# Values estimated by a neural network for materials that may not exist

Calculations on the (10-15) surface of AlInB2S6 in P3m1 with an ML model of the study of adsorption in HSE06+D4 (starting from r²SCAN's structures) yield an adsorption energy of O by HSE06+D4 of 1.15 eV.

Calculations on Ni2Mg2Hf3 in C2/m, monoclinic with ML-r2SCAN yield a bulk modulus of 93 GPa.

With ML-r2SCAN, we obtain for Ga2Zn13O16 in I4/mmm, tetragonal a bulk modulus of 186 GPa.

Calculations on the (103) surface of Ca2TiPt3 in Immm with ML-PBEsol yield a surface energy of 1.16 J/m2.